Within ML-r2SCAN+rVV10, a cubic LiZn(111)/anti-Ruddlesden–Popper Ca4Bi2O(001) junction (remark: this method failed a lab check) is found to have a W_sep of 0.8 J m-2.
Within ML-r2SCAN+U, Sr2CaTeO6 (P21/c) (remark: without LO-TO splitting) is found to have a highest phonon wavenumber at q = 0 (without LO–TO splitting) of 739 1/cm.